formula	symmetry	case	theory	remark	result
Ca₃SnO(110) deposited on CdSiAs₂(101)	-	-	ML-r2SCAN+rVV10 with HSE06 band edges	-	valence-band edge of Ca₃SnO above that of CdSiAs₂ 1.2 eV
GaScAlON glass (34.8 at.% Ga, 4.2 at.% Sc, 2.9 at.% Al, 48.2 at.% O and 9.9 at.% N)	-	-	ML-HSE06	a learned potential made the glass	estimated bandgap energy with band tails included 3.6 eV
Y4Rh7Ge6	Im-3m	-	ML-r2SCAN	-	estimated bandgap energy 0.0 eV
PtSn₂(110)/SiC(110) (F4̄3m)	-	-	ML-r2SCAN+rVV10 with HSE06 band edges	this method failed a lab check	Schottky barrier height for electrons 0.6 eV
monolayer MoS2 on Fe(110)	-	-	ML-r2SCAN+rVV10	-	Wad (unrelaxed) 1.6 J m-2
amorphous TaYO4 on InAlAs2	-	-	ML-r2SCAN with hybrid band edges	a learned potential made the glass; this method failed a lab check	electron barrier height 1.4 eV
Mg₄Np₃VFeO₁₁	R3̄	-	ML-r2SCAN+U	-	average electron effective mass 7 m_e
Ag₂CdGeS₄(103) surface	I4̄2m	-	ML-r2SCAN	-	surface energy per unit area 0.5 J m-2
MgCdS₂	R3m	-	ML-HSE06	-	ion-clamped dielectric constant 4.4
Ba₃SrO₄	Cmmm	Cs on the Ba site (Cs_Ba)	ML-HSE06	further charges may be stable	acceptor ionization energy (0/-1) 0.2 eV
amorphous Zr57Ta43	-	-	ML-r2SCAN	a learned potential made the glass	density 10.2 g/cm3
Gd₆Tm₂Si₃GeO₂₀	Pnma	-	ML-r2SCAN+rVV10	-	bulk modulus 148 GPa
BaHgSnS₄	Pnn2	neutral S vacancy (V_S), S-rich chemical potentials	ML-r2SCAN+rVV10	-	defect formation enthalpy ΔHf 1.3 eV
Ba₃Ca₂Si₅Ni₁₀	R3̄	-	ML-r2SCAN	-	heat of formation -0.5 eV per atom
BaTb₂PtO₅	P4/mbm	-	ML-r2SCAN	-	ion-clamped dielectric constant 5.1
β-Ga₂O₃–β-Al₀.₇₅In₀.₅Ga₀.₇₅O₃ heterointerface grown on β-Al₁.₂₅In₀.₂₅Ga₀.₅O₃(001)	-	-	an ML model of a dielectric-dependent hybrid with spin–orbit coupling	this method failed a lab check	conduction-band edge of β-Al₀.₇₅In₀.₅Ga₀.₇₅O₃ above that of β-Ga₂O₃ 0.0 eV
NaLi₃Lu₄S₈(101̄1) surface	R3̄m	-	ML-r2SCAN	-	surface energy per unit area 0.7 J m-2
bilayer Sr₂Ga₂Se₅	-	-	ML-r2SCAN+rVV10	this method failed a lab check	work of separation 0.28 J m-2
Li₃Ti₃Sc₂Co₅Ge₅	P2₁	-	ML-r2SCAN+rVV10	-	elastic shear modulus 88 GPa
Hf8CuMo3	Pmmm	neutral Cu vacancy, Cu-rich	ML-r2SCAN	-	defect formation enthalpy ΔHf 1.7 eV
AgCuHgSiSe₄	I4̄	H in an interstitial position (Hᵢ)	ML-r2SCAN with HSE06 band edges	further charges may be stable	transition level ε(+1/0) measured from the VBM 0.8 eV
MgCd₇Se₈	F4̄3m	neutral Se vacancy (V_Se), Se-rich chemical potentials	ML-r2SCAN+rVV10	-	defect formation enthalpy ΔHf 3.0 eV
AgSc₅Te₈	Cm	-	ML-r2SCAN+rVV10	-	estimated bandgap energy 0.4 eV
MgSe	F-43m	-	ML-r2SCAN	-	clamped-ion permittivity ε∞ computed with the r2SCAN functional 4.2